amorphous Si55Sc45 oxynitride with 23% N / an ML model of a learned potential / mass density ρ$_m$: 3.10 g/cm3
Nb3Se (Pm-3n), (221) surface / ML-DFT-LDA / surface energy σ: 2.11 J m-2